Output of a DFT surrogate for possibly hypothetical materials (not first-principles results)

ML-r²SCAN+rVV10 run on Sc2PtAs2 (P63/mmc) finished: B/G ratio = 2.8